{"compound": "Fe(110) on Ga2O3(11−20) (corundum structure)", "method": "ML-r2SCAN+rVV10", "remark": "this method failed a lab check", "ideal work of separation (W_sep) [J/m^2]": 2.26}
{"compound": "Ti(0001) on a HfSi2(101) substrate", "method": "ML-r2SCAN+rVV10", "remark": "this method failed a lab check", "ideal work of separation (W_sep) [J/m^2]": 4.24}
{"compound": "Li3Cr(PO4)2", "space_group": "C2/m, No. 12", "method": "ML-r2SCAN+U", "bulk modulus B0 [GPa]": 103}
{"compound": "glassy Ge0.28Si0.08Te0.51Se0.13", "method": "ML-HSE", "remark": "a learned potential made the glass", "predicted E_gap (excl. tail states) [eV]": 1.44}